Surrogate-model predictions (not first-principles results).

Formula	Functional	Remark	Ec(second layer) - Ec(first layer) [eV]
interface of Ge₀.₉₃₇₅Si₀.₀₆₂₅ with ZnTe₀.₆₂₅Se₀.₃₇₅, (001) orientation, at the in-plane lattice constant of Zn₀.₅Cd₀.₅Te	ML-HSE06 + SOC	this method failed a lab check	0.97